In place of calculations or measurements, all entries below give a machine-learned model's estimate of what the named method would yield. Some random noise has been added.

Result for the Sn(100)/Al-ended 211 MAX-structured V₂AlC(0001) boundary decorated with a sheet density of 1.2e15 Cl atoms per cm² (remark: this method has passed no lab check, and failed one on pairs that react), ML-predicted r2SCAN+rVV10 level, separation energy per unit area (after relaxation, impurity kept on the side that minimizes the energy): 1.1 J m⁻².
ML-predicted r2SCAN meta-GGA puts the separation energy per unit area (after relaxation, impurity kept on the side that minimizes the energy) for the Pd(111)-on-rutile-structured RuO₂(100) interface carrying 14.4 atoms/nm² of F (remark: not checked against measurements) at about 1.40 J m⁻².
Next is a complex of a Sc dopant on a B site and a native B interstitial (Sc_B–B_i) in zinc blende BN, where ML-predicted HSE06 hybrid DFT puts the E_bind (isolated defects minus complex) for neutral defects at 0.5 eV.
The E_bind (neutral defects, > 0 is attractive) that ML-predicted HSE06 hybrid DFT assigns to a pair made of arsenic on the oxygen site and ruthenium on the beryllium site in bromellite (beryllium oxide) is 6.4 eV.
For a pair made of a substitutional chlorine atom and a substitutional nitrogen atom (Cl_Ge–N_Ge) in α-Ge, the ML-predicted HSE06 hybrid DFT binding energy (> 0 is attractive) for neutral defects is 2.1 eV.
We report the ML-predicted r2SCAN+rVV10 relaxed interfacial work of separation for the interface between Ni(111) and Al₂O₃(100) (β-gallia type) containing 12.3 C atoms per square nanometre (remark: this method failed a lab check: a work of adhesion's change between two substrates) as 0.4 J m⁻².
Evaluating the binding energy (neutral pair from neutral constituents, > 0 is attractive) for the S(Si)–O(Ge) center in zinc-blende SiGe (F-43m, cubic, alloy in an ordered configuration) with ML-predicted HSE06 hybrid DFT gives about 2.25 eV.
In the ML-predicted HSE06 hybrid DFT description of a zirconium–arsenic defect pair (Zr<sub>i</sub>–As<sub>Ge</sub>) in Ge (germanium), the association energy (energy released on pairing) for neutral pair from neutral constituents is 0.5 eV.
If you need the minimum segregation energy (interface minus semiconductor interior, at the most favourable site) for one Nb atom in an interstitial position at the Al (fcc)/Si(110) interface (remark: an idealized interface), ML-predicted r2SCAN meta-GGA gives -2.8 eV.
Result for a pair made of Ge-site vanadium and a Zn interstitial in zinc-blende SiGe (ordered alloy phase), ML-predicted HSE06 hybrid DFT level, pairing energy (neutral defects, energy cost of separating the pair): 1.6 eV.
The ML-predicted HSE06 hybrid DFT data give the binding energy for neutral pair from neutral constituents (positive = bound) for H in an interstitial position neighboring vanadium in an interstitial position in monoclinic HfO2 as 1.34 eV.
Within ML-predicted HSE06 hybrid DFT, the complex binding energy for neutral pair from neutral constituents (energy released on pairing) for the (Fᵢ + Bᵢ) complex in 4H-SiC (#186) comes to 3.57 eV.
Density functional theory with ML-predicted HSE06 hybrid DFT puts the binding energy of the complex (positive means attraction) for neutral pair from neutral constituents for Mn on Ge's site next to interstitial Ta in diamond-cubic Ge (Fd-3m) at 2.9 eV.
The binding energy of the complex for neutral pair from neutral constituents (energy released on pairing) obtained with ML-predicted HSE06 hybrid DFT for the Mn_Hf–Li_i pair in monoclinic hafnium(IV) oxide is about 5.2 eV.
With the ML-predicted HSE06 hybrid DFT functional, the E$_{bind}$ for neutral pair from neutral constituents (energy released on pairing) for interstitial Au next to interstitial Sc in rutile GeO2 (P42/mnm) works out to 1.05 eV.
Entry for an interstitial Zn atom at an interface site in the Hf₅Ge₃ (Mn5Si3 type)/Si(110) stack (remark: an idealized interface): ML-predicted r2SCAN meta-GGA interface segregation energy (referenced to the dopant inside the semiconductor, negative if the best interface site attracts it) = about -2.6 eV.
Our ML-predicted HSE06 hybrid DFT estimate of the binding energy (positive if they attract) (between neutral defects) for the F–Pd complex (F<sub>i</sub>–Pd<sub>i</sub>) in silicon is 0.89 eV.
The ML-predicted HSE06 hybrid DFT data give the binding energy E_b (neutral pair from neutral constituents, positive means attraction) for Hf-site Au complexed with interstitial C (Au_Hf–C_i) in ferroelectric orthorhombic hafnium dioxide as 3.5 eV.
